Neural-network predictions for known or invented materials.

Calculations on the Hf2Ni–O-terminated diamond(110) interface with ML-r²SCAN with HSE06 band edges (remark: this method failed a lab check) yield a Schottky barrier height for electrons of 3.00 eV. Calculations on the AuCu3–BP(001) interface with ML-r²SCAN with HSE06 band edges (remark: this method failed a lab check) yield a Schottky barrier height for electrons of 1.17 eV. With ML-r²SCAN with HSE06 band edges, we obtain for the LaPd3–GaN(0001) interface (remark: this method failed a lab check) a Schottky barrier height for electrons of 0.97 eV. Calculations on ScRh on BeTe(110) with ML-r²SCAN with HSE06 band edges (remark: this method failed a lab check) yield a Schottky barrier height for electrons of 1.50 eV. With ML-r²SCAN with HSE06 band edges, we obtain for the PdSn–GaN(10-10) interface (remark: this method failed a lab check) a Schottky barrier height for electrons of 1.27 eV. Calculations on the Ag3Sb–ZnO(0001) interface with ML-r²SCAN with HSE06 band edges (remark: this method failed a lab check) yield a Schottky barrier height for electrons of -0.24 eV. Calculations on the MgY–AlN(0001) interface with ML-r²SCAN with HSE06 band edges (remark: this method failed a lab check) yield a Schottky barrier height for electrons of 2.52 eV. With ML-r²SCAN with HSE06 band edges, we obtain for the Ni–4H-SiC(000-1) interface (remark: this method failed a lab check) a Schottky barrier height for electrons of 1.30 eV. Calculations on Te5Si3 on Si(110), with segregated Mg with ML-r²SCAN with HSE06 band edges (remark: this method failed a lab check) yield a Schottky barrier height for electrons of 0.44 eV. With ML-r²SCAN with HSE06 band edges, we obtain for Hf2Si on BP(001) (remark: this method failed a lab check) a Schottky barrier height for electrons of 0.94 eV. Calculations on the AuGa2–Si(111) interface with ML-r²SCAN with HSE06 band edges (remark: this method failed a lab check) yield a Schottky barrier height for electrons of 0.74 eV. Calculations on the CoSi2–diamond(111) interface with ML-r²SCAN with HSE06 band edges (remark: this method failed a lab check) yield a Schottky barrier height for electrons of 4.51 eV. With ML-r²SCAN with HSE06 band edges, we obtain for the WB2–Si(001) interface (remark: this method failed a lab check) a Schottky barrier height for electrons of 0.53 eV. Calculations on the YIn3–F-terminated diamond(111) interface with ML-r²SCAN with HSE06 band edges (remark: this method failed a lab check) yield a Schottky barrier height for electrons of 0.43 eV. With ML-r²SCAN with HSE06 band edges, we obtain for the CuAl2–ZnO(0001) interface (remark: this method failed a lab check) a Schottky barrier height for electrons of -0.76 eV. Calculations on PtSn on α-Ga2O3(0001) with ML-r²SCAN with HSE06 band edges (remark: this method failed a lab check) yield a Schottky barrier height for electrons of 1.48 eV. Calculations on the Mo3Si–diamond(111) interface with ML-r²SCAN with HSE06 band edges (remark: this method failed a lab check) yield a Schottky barrier height for electrons of 4.23 eV. With ML-r²SCAN with HSE06 band edges, we obtain for CaSi on β-Ga2O3(100) (remark: this method failed a lab check) a Schottky barrier height for electrons of -0.06 eV. With ML-r²SCAN with HSE06 band edges, we obtain for the ErGa3–SiGe(001) interface (remark: this method failed a lab check; 4f levels left out) a Schottky barrier height for electrons of 0.39 eV. Calculations on RhTe2 on ZnO(000-1) with ML-r²SCAN with HSE06 band edges (remark: this method failed a lab check) yield a Schottky barrier height for electrons of 1.72 eV. Calculations on ZrNi3 on H-terminated diamond(001) with ML-r²SCAN with HSE06 band edges (remark: this method failed a lab check) yield a Schottky barrier height for electrons of 4.25 eV. With ML-r²SCAN with HSE06 band edges, we obtain for the YAu–GaN(0001) interface (remark: this method failed a lab check) a Schottky barrier height for electrons of 1.12 eV. With ML-r²SCAN with HSE06 band edges, we obtain for La3Sn7 on 4H-SiC(000-1) (remark: this method failed a lab check) a Schottky barrier height for electrons of 2.44 eV. With ML-r²SCAN with HSE06 band edges, we obtain for the W2B–c-BN(001) interface (remark: this method failed a lab check) a Schottky barrier height for electrons of 2.96 eV. With ML-r²SCAN with HSE06 band edges, we obtain for the V3Ir–4H-SiC(0001) interface (remark: this method failed a lab check) a Schottky barrier height for electrons of 1.15 eV. Calculations on the Ru2B3–6H-SiC(0001) interface with ML-r²SCAN with HSE06 band edges (remark: this method failed a lab check) yield a Schottky barrier height for electrons of 1.10 eV. With ML-r²SCAN with HSE06 band edges, we obtain for ZrNi on AlN(0001) (remark: this method failed a lab check) a Schottky barrier height for electrons of 2.77 eV. Calculations on the ScSn2–InGaP2(001) interface with ML-r²SCAN with HSE06 band edges (remark: this method failed a lab check) yield a Schottky barrier height for electrons of 0.51 eV. With ML-r²SCAN with HSE06 band edges, we obtain for the PdBi2–GaN(10-10) interface (remark: this method failed a lab check) a Schottky barrier height for electrons of 1.22 eV. Calculations on the IrTe2–InGaAs2(110) interface with ML-r²SCAN with HSE06 band edges (remark: this method failed a lab check) yield a Schottky barrier height for electrons of 0.09 eV. With ML-r²SCAN with HSE06 band edges, we obtain for the IrTe2–c-BN(001) interface (remark: this method failed a lab check) a Schottky barrier height for electrons of 3.42 eV. With ML-r²SCAN with HSE06 band edges, we obtain for the ZrC–diamond(110) interface (remark: this method failed a lab check) a Schottky barrier height for electrons of 4.23 eV.